Compound & Symmetry & Theory & Remark & Highest phonon wavenumber at q = 0 (without LO–TO splitting) [cm-1] \\
\hline
CsMgH₃ & P6₃/mmc, #194 & ML-r2SCAN & without LO-TO splitting & 1261 \\
SnGeS2 & Pm & ML-r2SCAN+rVV10 & without LO-TO splitting & 295 \\
copper(II) sulfide (CuS) & P6₃/mmc, #194 & ML-r2SCAN & without LO-TO splitting & 405 \\
scheelite-type europium orthovanadate & - & ML-r2SCAN0 & without LO-TO splitting & 890 \\
zinc silicon phosphide (ZnSiP₂) & I4̄2d, #122 & ML-HSEsol & without LO-TO splitting & 510 \\
Nd₄Sb₂O₃ & C2/c, #15 & ML-r2SCAN & without LO-TO splitting & 478 \\
La₂MoO₆ & P2₁2₁2₁, #19 & ML-HSE06 & without LO-TO splitting & 849 \\
IrPSe & P2₁3, #198 & ML-r2SCAN & without LO-TO splitting & 411 \\
Ho5NbBi5Sb & P1 & ML-r2SCAN+rVV10 & without LO-TO splitting & 176 \\
Hf₃OS₅ & Pnma, #62 & ML-r2SCAN+rVV10 & without LO-TO splitting & 565 \\
Ge₂Sb₂Se₅ & P3̄m1, #164 & ML-r2SCAN & without LO-TO splitting & 215 \\
KVO₂F₂ & P2₁, #4 & ML-r2SCAN & without LO-TO splitting & 1004 \\
Cs₂Ag₃Ge₂As₂P₇ & P2₁/c, #14 & ML-r2SCAN & without LO-TO splitting & 409 \\
B3O3N & Pmc21 & ML-PBEsol+U & without LO-TO splitting & 1284 \\
Pr(SeO4)Br & P21/c & ML-r2SCAN & without LO-TO splitting & 934 \\
BaHfSi₂O₇ & C2, #5 & ML-r2SCAN & without LO-TO splitting & 1041 \\
Sc4Cu7Be & P-3m1 & ML-r2SCAN & without LO-TO splitting & 397 \\
CaGa₂AlON₃ & R3m, #160 & ML-r2SCAN & without LO-TO splitting & 759 \\
CdMo₄N₁₄ & P6₃/mmc, #194 & ML-r2SCAN & without LO-TO splitting & 2006 \\
Ca₆Ga₂W₄N₁₃ & P1̄, #2 & ML-r2SCAN & without LO-TO splitting & 948 \\
sekaninaite (Fe₂Al₄Si₅O₁₈) & - & ML-PBEsol+U & without LO-TO splitting & 1169 \\
VO(OH) & I4/m & ML-r2SCAN & without LO-TO splitting & 2992 \\
ordered MoSe₁.₅S₀.₅ & P6̄m2, #187 & ML-r2SCAN+rVV10 & without LO-TO splitting & 435 \\
Ba2Sr9Zr2Te5O12 & Cm & ML-r2SCAN & without LO-TO splitting & 665 \\
Hf₂B₂O₇ & C2/c, #15 & ML-r2SCAN & without LO-TO splitting & 1132 \\
Ca2Y3Si2Se8F5 & Pba2 & ML-r2SCAN & without LO-TO splitting & 635 \\
Cd₂LaRuO₆ & Pc, #7 & ML-r2SCAN & without LO-TO splitting & 684 \\
Li2MgSnS4 & R-3m & ML-r2SCANh & without LO-TO splitting & 377 \\
K₂RbNa₆As₃ & P1̄, #2 & ML-r2SCAN+rVV10 & without LO-TO splitting & 204 \\
cesium bromate (CsBrO₃) & R3m, #160 & ML-r2SCAN & without LO-TO splitting & 791 \\
Ga₂Ti₃O₉ & P2₁/m, #11 & ML-r2SCANh & without LO-TO splitting & 889 \\
Co₃Nb₂O₈ & R3̄m, #166 & ML-r2SCANh & without LO-TO splitting & 866 \\